Estimates for ideal, clean interfaces

ML-predicted r2SCAN+rVV10 predicts that a film of fcc Ag (111) on trigonal ZrS2 (0001) (remark: this method failed a lab check: work of separation) has a work of separation of 0.8 J/m².